## BaLa2MgS5 (I4/mcm), neutral Mg vacancy, Mg-rich
ML-r²SCAN results
formation energy: 5.1 eV

## Pt2AuAl intermetallic (Pmma)
ML-r²SCAN results
room-temperature resistivity: 10 μΩ·cm

## Y4CTe2 (C2/m), (100) surface
ML-r²SCAN+rVV10 results
electron work function: 4.0 eV

## CuAu (101) coating on anti-CdI2-type Ta2C (01−12)
ML-r²SCAN+rVV10 results
remark: this method failed a lab check
reversible work per unit area to separate the interface into two free surfaces: 3.4 J m-2

## BHf2Se2(0001) (P-3m1)
ML-r²SCAN results
electron work function: 5.5 eV

## Si14.9Y12.5Al8.5B4.4O42.9N16.7 glass
ML-r²SCAN+rVV10 results
remark: a learned potential made the glass
elastic modulus (E): 115 GPa

## BrClNa2 (R-3m)
ML-r²SCAN results
E_form: -1.9 eV atom⁻¹

## Rb6Ta4Sb5Pt3Rh5 (P-1)
ML-HSE06 results
predicted bandgap energy: 0.5 eV

## GdPtSbO6 (P312), O migration by the vacancy mechanism, charge: -2, path: the easiest
ML-HSE06 on a learned potential's paths results
migration energy barrier: 1.2 eV

## Sc4Ti3N7 (scandium titanium nitride) (R-3), (0001)-oriented surface
an ML model of the study of adsorption in HSE06 (starting from r²SCAN's structures) results
E_ads(H) from HSE06: -1.2 eV

## gallium-antimony-selenium glass (6 at.% Ga, 18 at.% Sb and 76 at.% Se)
ML-r²SCAN+D3 results
remark: a learned potential made the glass
energy of formation (E_form): -0.1 eV atom⁻¹

## Cu2ZnHfTe4 (copper zinc hafnium telluride) (I-4), (112)-oriented surface
ML-r²SCAN+rVV10 results
IP: 5.1 eV